Estimated by a model fitted to DFT

crystal; theory; remark; work of separation W_sep [J m-2]
CaO₂(001) grown on CaGe₂O₅(101̄); estimated r2SCAN+rVV10; -; 0.9
P21/m NbSe3(001) on P63/mmc TiSe(10-10); estimated r2SCAN+rVV10; -; 0.88
BeAl₂O₄(100)–Mo(110) interface; estimated r2SCAN+rVV10; this method failed a lab check: a work of adhesion's change between two substrates; 1.91
ThP(100) grown on MgAl₂O₄(100); estimated r2SCAN+rVV10; this method failed a lab check: work of separation; 1.94
Cu₃Al(001) grown on TlInSe₂(110); estimated r2SCAN+rVV10; this method failed a lab check: work of separation; 1.27
Zr(0001) grown on MgPd(111); estimated r2SCAN+rVV10; -; 3.33
Fddd TiGe2(111) on Pnma SrCO3(001); estimated r2SCAN+rVV10; this method failed a lab check: work of separation; 0.36
FeAl₃Si₂(001) grown on ScNiSb(100); estimated r2SCAN+rVV10; this method failed a lab check: work of separation; 2.6
P-6m2 MoC(10-11) on I41/amd Sn(110); estimated r2SCAN+rVV10; -; 2.44
Ba₂ZnBi₂(010) grown on CaSO₄(010); estimated r2SCAN+rVV10; -; 0.63
CrSBr(001) grown on LaLuO₃(001); estimated r2SCAN+rVV10; -; 0.37
NaCl(110) grown on KF(100); estimated r2SCAN+rVV10; -; 0.35
Rb₂Se(110) grown on HfSiO₄(101); estimated r2SCAN+rVV10; -; 1.13
I4/mcm Ba3SiO5(112) on I-42d CuAlS2(110); estimated r2SCAN+rVV10; -; 1.04
TiSb₂(110) grown on Zn(0001); estimated r2SCAN+rVV10; -; 1.2
Ti₂N(110) grown on Rh₂P(111); estimated r2SCAN+rVV10; -; 4.44